# Output of a DFT surrogate (not calculations)

When a hydrogen interstitial in Na2NiH6 in Fm-3m is calculated with ML-HSE06 (remark: further charges may be stable), the (0/−) defect level above the top of the valence band is 3.53 eV.
When a (001) slab of Ca3Au3Zn8 in Immm is calculated with ML-r²SCAN, the surface energy per unit area is 0.94 J/m2.
When an In0.3125Ga0.6875As0.625P0.375/Al0.625Ga0.375As heterostructure, (001) orientation, at the in-plane lattice constant of InP is calculated with ML-HSE06 + spin-orbit coupling (remark: this method failed a lab check), the valence band offset E_v(In0.3125Ga0.6875As0.625P0.375) − E_v(Al0.625Ga0.375As) is 0.17 eV.
We ran ML-r²SCAN on Tl2NiMn2O6 in R-3 and found that its shear modulus of elasticity is 28.2 GPa.
We ran ML-r²SCAN on Mn6Ga2Al5Sn in P4/nmm and found that its shear modulus of elasticity is 53 GPa.
When amorphous Lu36Hf36Pd28 oxide is calculated with ML-r²SCAN (remark: a learned potential made the glass), the ε(0) is 17.3.
When a-Ge49In4Te47 is calculated with ML-r2SCAN with HSE06's shift (remark: a learned potential made the glass; this method failed a lab check), the estimated E_Tauc is 0.34 eV.
We ran ML-r2SCAN+U on Mg3Fe4Nb6O24 in P-1 and found that its hole effective mass is 12.7 m₀.
We ran ML-r²SCAN on YbGaAlSe2S2 in P4 and found that its estimated band gap is 0.39 eV.
When Ni12AlAs3 in P4/mmm is calculated with ML-r²SCAN, the electrical resistivity at 300 K is 34.3 μΩ-cm.
We ran an ML model of a calculation of effective masses (r2SCAN on HSE06's structure, without spin-orbit coupling) on HfGe11N16 in Pm and found that its average hole effective mass is 2.58 m₀.
When CaSb2O6 in P1 is calculated with ML-r²SCAN, the hole effective mass is 7.4 m₀.
When Rb2MgMnF6 in Fm-3m is calculated with ML-HSE06, the estimated band gap is 6.14 eV.
We ran ML-r²SCAN on Ni68Si32 metallic glass (remark: a learned potential made the glass; the modulus is about 15% above a fully relaxed glass's) and found that its elastic modulus is 136 GPa.
We ran an ML model of a dielectric-dependent hybrid + spin-orbit coupling on a KTa0.75Sb0.25O3/Ba0.5Pb0.5TiO3 heterostructure, (001) orientation, at the in-plane lattice constant of PbSnO3 (remark: this method failed a lab check) and found that its valence band offset E_v(KTa0.75Sb0.25O3) − E_v(Ba0.5Pb0.5TiO3) is -0.93 eV.
When PrRu2B2 in Fddd is calculated with ML-r²SCAN, the bulk modulus B is 184 GPa.
When Sr(001) on Sc2Si2O7(110) (thortveitite structure) is calculated with ML-r2SCAN+rVV10 (remark: this method failed a lab check), the interfacial work of separation is 0.85 J/m2.
When R-3m NaScO2(0001) on P-4m2 InGaP2(112) [zincblende (110)] is calculated with ML-r2SCAN+rVV10 with HSE06 band edges, the valence band offset E_v(NaScO2) − E_v(InGaP2) is 0.57 eV.
We ran ML-HSE06 + spin-orbit coupling on an In0.5625Al0.4375As/InP heterostructure, (110) orientation, at the in-plane lattice constant of Ge (remark: this method failed a lab check) and found that its conduction band offset E_c(InP) − E_c(In0.5625Al0.4375As) is -0.10 eV.
When a tin-on-bismuth substitution in Bi2S6O21 in P-1 is calculated with ML-HSE06 (remark: further charges may be stable), the (0/−) defect level above the top of the valence band is 2.50 eV.
When CdGa2Cu5SnAu5 in I4mm is calculated with ML-r²SCAN, the shear modulus of elasticity is 22.6 GPa.
We ran ML-r²SCAN on Sr3HoCu11Pt3 in Pmm2 and found that its enthalpy of formation is -0.31 eV per atom.
When KAg2AsSe3S in R3 is calculated with ML-HSE06, the estimated band gap is 1.18 eV.
We ran ML-r²SCAN on a (10-1) slab of Li8Ca5MgGe4N12 in C2/m and found that its ionisation energy is 3.63 eV.
We ran ML-r²SCAN on Pt2Si on CdSe(10-10) and found that its interfacial energy per unit area (γ_int) is 1.09 J/m2.
When NdAl3O6 in C2/m (temperature: 300) is calculated with ML-r²SCAN, the average lattice thermal conductivity κ_L at 300 K without isotope scattering (Boltzmann transport equation, r2SCAN) is 12.6 W/(m·K).
When a (0001) slab of Hf2PS in R3m is calculated with ML-r²SCAN, the surface energy per unit area is 1.02 J/m2.
We ran ML-r²SCAN on Li5Zn4Ag in R-3m and found that its shear modulus of elasticity is 24.9 GPa.
When interstitial Hf in Hf2(CN2)N2 in P-3m1 is calculated with ML-r2SCAN with HSE06 band edges (remark: further charges may be stable), the (0/−) defect level above the top of the valence band is 2.91 eV.
We ran ML-DD-r2SCANH on Si2O3S in P21 and found that its estimated band gap is 8.23 eV.
We ran ML-r²SCAN on SrRh2 in Pmna and found that its electrical resistivity at 300 K is 65 μΩ-cm.
We ran ML-r²SCAN on TaSiN3 in P63/mmc and found that its estimated band gap is 0.14 eV.